Estimates, from a fitted model

ML-estimated formation enthalpy per atom [eV/atom]
Al2MoO5 | -2.86
chromium diselenide | -0.63
Ba7Zn3S10 | -2.01
BiS0.5Se0.5I | -0.38
Ga0.65Fe1.35O3 | -1.87
Ag3SbTe3 | -0.12
La3Ga5Se12 (Ia-3d) | -1.31
YbSi | -0.73
Al12Te | -0.10
I2NbC | -0.35
CuH1.53F0.47 | -0.37
YOBr | -3.31
Ni10Y7 | -0.43
cesium tetrachloroaurate | -1.09
O0.1Pt2.9 | 0.02
Yb2O | -2.10
Hf2CrP | -0.80
Na2FeS2 | -1.06
Mn1.5Ni1.5N1.95 | -0.25
KCoF4 | -2.52
SrSb | -1.07
Zr3P2 | -1.38
Ho2Ti5S13 | -1.66
orthorhombic Li4Sn3GeI12 (Pnma) | -0.81